{"compound": "Zn4P6N12Se", "space_group": "No. 217", "method": "ML-DFT-r2SCAN", "widest gap in the phonon density of states [cm^-1]": 74}
{"compound": "LiSrF3", "space_group": "No. 194", "method": "ML-r2SCAN+U", "widest gap in the phonon density of states [cm^-1]": 7}
{"compound": "CoMoF5", "space_group": "No. 82", "method": "ML-r2SCAN+U", "widest gap in the phonon density of states [cm^-1]": 37}
{"compound": "Li3Nb3V6In2O27", "space_group": "R-3", "method": "ML-DFT-r2SCAN", "widest gap in the phonon density of states [cm^-1]": 170}
{"compound": "Na4PbO4", "space_group": "No. 63", "method": "ML-DFT-r2SCAN", "widest gap in the phonon density of states [cm^-1]": 74}
{"compound": "Hf4GaSiSnSb", "space_group": "P-31m", "method": "ML-DFT-r2SCAN", "widest gap in the phonon density of states [cm^-1]": 78}
{"compound": "Rb5Pr4Hf4O16F", "space_group": "No. 82", "method": "ML-DFT-r2SCAN", "widest gap in the phonon density of states [cm^-1]": 46}
{"compound": "Hf2SiO6", "space_group": "No. 15", "method": "ML-DFT-r2SCAN", "widest gap in the phonon density of states [cm^-1]": 133}
{"compound": "BaNi3OsPt15Se20", "space_group": "No. 157", "method": "ML-r2SCAN+rVV10", "widest gap in the phonon density of states [cm^-1]": 13}
{"compound": "AgMg2GaS4", "space_group": "I-42m", "method": "ML-r2SCAN+rVV10", "widest gap in the phonon density of states [cm^-1]": 19}
{"compound": "Bi16O25", "space_group": "No. 121", "method": "ML-DFT-r2SCAN", "widest gap in the phonon density of states [cm^-1]": 29}
{"compound": "CrPO3S", "space_group": "No. 12", "method": "ML-r2SCAN+rVV10", "widest gap in the phonon density of states [cm^-1]": 183}
{"compound": "LaAsN2", "space_group": "No. 15", "method": "ML-DFT-r2SCAN", "widest gap in the phonon density of states [cm^-1]": 270}
{"compound": "Rh20Al3B6", "space_group": "No. 225", "method": "ML-DFT-r2SCAN", "widest gap in the phonon density of states [cm^-1]": 136}
{"compound": "Sr2EuSbF6", "space_group": "No. 14", "method": "ML-DFT-r2SCAN", "widest gap in the phonon density of states [cm^-1]": 12}
{"compound": "Na2MgSi5O12", "space_group": "P2/c", "method": "ML-DFT-r2SCAN", "widest gap in the phonon density of states [cm^-1]": 95}